Values estimated by a neural network for real and hypothetical materials.

crystal; symmetry; case; theory; remark; energy of defect formation with the Fermi level at the gap centre [eV]
monoclinic calcium pyrovanadate; P2₁/c; La substituting for Ca (La_{Ca}), optimal growth conditions for forming the defect; ML-r²SCAN with HSE06 band edges; further charges may be stable; -0.65